Q: What does ML-r²SCAN+rVV10 give for triclinic UK<sub>4</sub>O<sub>5</sub> (space group P-1)?
A: The CBM effective mass is 38 m_e.

Q: What does ML-r²SCAN+rVV10 give for the triclinic C<sub>2</sub>H<sub>9</sub>N<sub>9</sub>O (01-1) surface (space group P-1)?
A: The E<sub>surf</sub> is 0.20 J m⁻².

Task: estimate the ML-r2SCAN meta-GGA result for the orthorhombic PtSr<sub>2</sub>Rb<sub>2</sub>C<sub>3</sub>N<sub>2</sub> (017) surface (space group Immm).
Answer: E<sub>vac</sub> − E<sub>VBM</sub> 2.54 eV

Task: estimate the ML-r2SCAN meta-GGA result for I solute in Mo at 700 K.
Answer: ΔG<sub>seg</sub> at grain boundaries -1.72 eV

Task: estimate the ML-HSE06 hybrid DFT result for C11H7ClBrN3O (space group P-1).
Answer: predicted energy gap 3.43 eV

Task: estimate the ML-r2SCAN meta-GGA result for the orthorhombic CuLaSi<sub>3</sub> (221) surface (space group Cmmm).
Answer: r2SCAN-calculated hydrogen adsorption energy ΔE_H -0.40 eV

Q: What does ML-r2SCAN meta-GGA give for a NbN contact to Cd<sub>2</sub>SeTe (001)?
A: The γ<sub>int</sub> is 0.21 J m⁻².

Q: What does ML-r²SCAN with HSE06 band edges give for germanium replacing phosphorus (Ge<sub>P</sub>) in tetragonal CdBeSi<sub>2</sub>P<sub>4</sub> (space group I-4) (in the growth that favours it most) (remark: further charges may be stable)?
A: The E<sub>form</sub> (E<sub>F</sub> at midgap) is 1.11 eV.

Task: estimate the ML-r2SCAN meta-GGA result for rhombohedral Mn<sub>2</sub>AsCl (space group R-3m).
Answer: high-frequency dielectric constant ε<sub>∞</sub> (r2SCAN) 7.79

Task: estimate the ML-HSE06 hybrid DFT result for orthorhombic Ba<sub>2</sub>AlSi<sub>3</sub>Ir<sub>6</sub>O<sub>24</sub> (space group C222).
Answer: predicted energy gap 0.13 eV

Task: estimate the ML-r2SCAN meta-GGA result for cubic Zn<sub>5</sub>Ag<sub>3</sub>Ca<sub>2</sub> (space group Im-3m).
Answer: predicted energy gap 0.00 eV

Task: estimate the ML-r2SCAN meta-GGA result for the interchange of one Cu atom and one V atom in cubic CuV<sub>3</sub> (space group Pm-3n) (charge: 0).
Answer: antisite pair formation energy (nearby sites) 0.32 eV

Q: What does ML-r²SCAN+rVV10 with HSE06 band edges give for silicon replacing selenium (Si<sub>Se</sub>) in monoclinic arsenic triselenide (space group P2<sub>1</sub>/c) (in the growth that favours it most) (remark: further charges may be stable)?
A: The E<sub>form</sub> (E<sub>F</sub> at midgap) is 2.33 eV.

Q: What does ML-r²SCAN with HSE06 band edges give for HfW2 on Ge(110) (remark: this method failed a lab check)?
A: The n-SBH is 0.47 eV.

Q: What does ML-r2SCAN meta-GGA give for orthorhombic beryllium silicate (space group Pmn2<sub>1</sub>)?
A: The clamped-ion dielectric permittivity ε(∞) is 2.82.

Task: estimate the ML-r2SCAN meta-GGA result for the orthorhombic OsIn<sub>4</sub>Ti<sub>3</sub>Mg<sub>4</sub> (031) surface (space group Pmmm).
Answer: work function φ 4.06 eV

Task: estimate the ML-r²SCAN+rVV10 result for PtS<sub>2</sub> monolayer in contact with MoSi<sub>2</sub> (110).
Answer: rigid work of separation 1.28 J m⁻²

Q: What does ML-r2SCAN meta-GGA give for MgZn3Co4Ni8 (space group C2/m)?
A: The modulus of elasticity in shear is 78 GPa.

Q: What does ML-r²SCAN+rVV10 with HSE06 band edges give for hexagonal SrCuAs (0001) contacted by trigonal Ta<sub>2</sub>C (10-10) (remark: this method failed a lab check)?
A: The n-SBH is 0.71 eV.

Task: estimate the ML-r²SCAN+rVV10 result for a-Hf<sub>23.4</sub>Ti<sub>8.7</sub>Sr<sub>2.8</sub>O<sub>61.2</sub>N<sub>3.9</sub> (remark: a learned potential made the glass).
Answer: density ρ 7.83 g/cc

Task: estimate the ML-r²SCAN+rVV10 result for rock-salt NiO (100) covered by cubic Co<sub>2</sub>MnSi (211) (remark: this method failed a lab check).
Answer: W<sub>sep</sub> 2.53 J m⁻²

Q: What does ML-HSE06 hybrid DFT give for the tetragonal Ti<sub>2</sub>Mg<sub>3</sub>O<sub>7</sub> (001) surface (space group I4/mmm) (from the bulk band edges)?
A: The E<sub>vac</sub> − E<sub>VBM</sub> is 6.58 eV.

Task: estimate the ML-r2SCAN meta-GGA result for orthorhombic ZrGaCuSeS<sub>2</sub> (space group Cmcm).
Answer: valence-band hole effective mass 0.52 m_e

Task: estimate the ML-r²SCAN+rVV10 with HSE06 band edges result for WSe<sub>2</sub> monolayer in contact with RuO<sub>2</sub> (110) (remark: this method failed a lab check).
Answer: n-SBH 1.63 eV